Machine-learning estimates for real and hypothetical materials.

Crystal, Method, Remark, Work of separation [J/m²]
Au(001) on Ti-ended Ti5Si3(10−11) (Mn5Si3 structure), ML-r²SCAN+rVV10, this method failed a lab check, 3.53
Ta(110) on CaWO4(001) (scheelite structure), ML-r²SCAN+rVV10, this method failed a lab check, 1.93